compound; space group; theory; spectral reflectance R(λ) at 633 nm [%]
AuIr2Ba6; P-31m; ML-DFT (r2SCAN); 38
NiAu2Al3; Cmmm; ML-DFT (r2SCAN); 65
Mg2RuIn3; P63/mmc; ML-DFT (r2SCAN); 56
CuMgCa2Sr; P4/mmm; ML-DFT (r2SCAN); 68
Ag6SrSe2; P4mm; ML-DFT (r2SCAN); 40
Sn3Cu3Ba; Pmmn; ML-DFT (r2SCAN); 62
Ca7Fe2Si2As4Pd2Rh6; P-1; ML-DFT (r2SCAN); 49
Pt3PdCr2P4; P-4m2; ML-DFT (r2SCAN); 50
TiInSe2; P-3m1; ML-r2SCAN+rVV10; 41
Ir9FeCrTi5Ta2; P4/mmm; ML-DFT (r2SCAN); 55
V4Si2BO; P-3m1; ML-DFT (r2SCAN); 53
SrNbGe5Pd2Pt3; R3m; ML-DFT (r2SCAN); 54
Al3MgRu12; P4/mmm; ML-DFT (r2SCAN); 70
Al8Au3Ba3; Immm; ML-DFT (r2SCAN); 55
SiCu3Zn4; P4/mmm; ML-DFT (r2SCAN); 72
OsCoRe3; Ama2; ML-DFT (r2SCAN); 62
SnAg2PdSc4; P-1; ML-DFT (r2SCAN); 45
Sn4BiTe5; I4/m; ML-r2SCAN+rVV10; 76
Sc2La3C3O2; Cmcm; ML-DFT (r2SCAN); 32
In5CeSi6; P3m1; ML-DFT (r2SCAN); 56
ScAg2; Immm; ML-DFT (r2SCAN); 53
Ag3Ga2Al5Sr2Ba3; P-42m; ML-DFT (r2SCAN); 54
Ca7Al4Ag2PAu3; P-4m2; ML-DFT (r2SCAN); 57
InRhLa; C2/m; ML-DFT (r2SCAN); 50